Approximate values from a learned model for materials that may not exist

[ML-r²SCAN+U] Cu3F8Mg in P1, No. 1: average electron effective mass = 21.3 mₑ